Estimates, from a fitted model

ML-estimated formation enthalpy [eV/atom]:
NdCd2 (P6/mmm): -0.42
Cr2GeO4 (Fddd): -2.0
ZrH2F6: -2.9
TaRu2: -0.21
Ge5Au6: 0.01
NbI4: -0.53
TeCl3: -0.64
VGe2 (P6422): -0.17
Lu3IrGe2: -1.0
Ag(CuSe)2: -0.16
PrTeCl: -2.1
SBi: -0.30
TcFe22: 0.04
BaLi3V11O30: -2.5
CrAsPd: -0.35
Zr3Cu: -0.14
Rb2MgSc2P2O10: -3.1
NbGe (Pnma): -0.48
GeTe2Cl12: -0.77
Fe2CoHgO5: -1.4
Tm5As3: -1.3
Al2FGa: -1.1
RbHCl2 (I4/mcm): -1.5
Mg3WO6: -2.8